Neural-network predictions for known or invented materials.

Crystal	Space group	System	Method	Remark	Result
YV$_{2}$Au	Ama2	-	ML-DFT (r2SCAN)	-	plasma frequency 1.68 eV
amorphous Cr42Si37Ca21 oxide	-	-	ML-r2SCAN+rVV10	a learned potential made the glass	density 3.36 g/cm³
scandium in molybdenum at 550 K	-	-	ML-DFT (r2SCAN)	-	free energy of segregation to grain boundaries -0.53 eV
TiSn3O8	Immm	interstitial F	an ML model of the study of a defect (r2SCAN, against HSE06's band edges)	further charges may be stable	defect's formation energy in mid-gap, under the growth that favours it 2.84 eV